{"compound": "C2H5Cl3O", "space_group": "Pca21", "method": "ML-r²SCAN+rVV10 shifted to the HSE06 gap", "index of refraction at 589 nm": 1.61}
{"compound": "actinium bromide", "space_group": "P63/m", "method": "ML-r²SCAN+rVV10 shifted to the HSE06 gap", "index of refraction at 589 nm": 1.99}
{"compound": "CuGe3Li2O8", "space_group": "R-3m", "method": "ML-r²SCAN+U shifted to the HSE06 gap", "index of refraction at 589 nm": 1.85}
{"compound": "B6GaO18ScSr6", "space_group": "R-3", "method": "ML-r²SCAN shifted to the HSE06 gap", "index of refraction at 589 nm": 1.73}